Calculated results with some random noise added

crystal, space group, case, functional, remark, result
Si, -, defect pair of Bi at a substitutional site and a Si interstitial, approximate DFT-HSE06, -, pair binding energy (isolated defects minus complex) for (Bi_{Si}-Siᵢ) (q = 0) from Bi_{Si} (q = +1) + Siᵢ (q = -1) 0.2 eV
α-quartz SiO₂, -, "Ptᵢ migration, q = +2", approximate DFT-r2SCAN, -, migration barrier along [0 0 1] 0.43 eV
InGaZnO₄, P2/m, "defect pair of a substitutional Hf impurity at the In site and a substitutional Hf impurity at the In site, ordered alloy structure", approximate DFT-HSE06, -, pair binding energy (isolated defects minus complex) for Fermi level in the middle of the gap 0.28 eV
α-quartz GeO2, P3121, Hf on Ge's site next to Y on Ge's site, approximate DFT-HSE06, the host may rearrange around Hf_Ge–Y_Ge(+1); a lower state of Hf_Ge–Y_Ge(+1) may be missing; the host may rearrange around Hf_Ge–Y_Ge(+2), charge-state transition level (+1/+2) referenced to the VBM 1.12 eV